Please note that all values here are machine-learned estimates of the indicated method's results, not actual calculations or measurements. Some random noise has been added.

The estimated r2SCAN functional places the segregation energy (final minus initial energy as the dopant leaves the semiconductor interior for the best interface site) for a single In atom replacing Si located at the Si(001)/amorphous Sc0.9Al0.1O1.5 boundary (remark: an idealized interface; a learned potential made the glass) at -0.3 eV.
Entry for HfN on Si(110) with the Zn_i defect at the interface (remark: an idealized interface): estimated r2SCAN dopant segregation energy = -1.5 eV.
Within estimated r2SCAN, the interface segregation energy for one Ni atom in an interstitial position at the interface between Pt3Sn and Ge(001) (remark: an idealized interface) comes to about -1.2 eV.
We report the estimated r2SCAN segregation energy per dopant atom for one Cr atom in an interstitial position at the plane of contact between GdSi and SiGe(110) (remark: an idealized interface) as -2.9 eV.
Question: For interstitial Cu sitting between the Y (hcp) film and the Si(110) surface (remark: an idealized interface), what is the segregation energy per atom (most stable interface position minus a position inside the semiconductor) in estimated r2SCAN? Answer: -2.03 eV.
Evaluating the interface segregation energy for an extra Mo atom between lattice sites at an interface site in the ScPt3/Ge(001) stack (remark: an idealized interface) with estimated r2SCAN gives -1.1 eV.
For a system consisting of an interface between Y and Si(110) containing the Ag interstitial (remark: an idealized interface), the estimated r2SCAN segregation energy (final minus initial energy as the dopant leaves the semiconductor interior for the best interface site) is about -3.02 eV.
Property: segregation energy (energy change on moving the dopant from inside the semiconductor to its most stable interface site); system: interstitial Nb at the amorphous Hf0.5Zr0.5O1.45N0.36/Si(001) interface (remark: an idealized interface; a learned potential made the glass); estimated r2SCAN value: -1.9 eV.
In this work, the best-site segregation energy for one Zr atom in an interstitial position in the interfacial region of BaGe6/Si(110) (remark: an idealized interface) at the estimated r2SCAN level is about -1.2 eV.
For Sn at a site normally held by Si at the Si(001) face beneath a layer of CuSe2 (remark: an idealized interface), the segregation energy (energy change on moving the dopant from inside the semiconductor to its most stable interface site) at the estimated r2SCAN level of theory is -0.9 eV.
Estimated r2SCAN | the Te_Ge substitutional defect at an interface site in the Ti3Ir/Ge(111) stack (remark: an idealized interface) | bulk-to-interface transfer energy (dopant energy at the best interface site minus that in the semiconductor) | -2.3 eV
For an extra Cl atom between lattice sites at the interface that Si(001) forms with amorphous Lu0.8Ti0.2O1.6 (remark: an idealized interface; a learned potential made the glass), the segregation energy (dopant energy at the best interface site minus that inside the semiconductor) at the estimated r2SCAN level of theory is about -4.21 eV.
